Formula	Space group	Functional	Bulk modulus K [GPa]
MgNiO<sub>3</sub>	P6<sub>3</sub>, #173	ML-r²SCAN+rVV10	169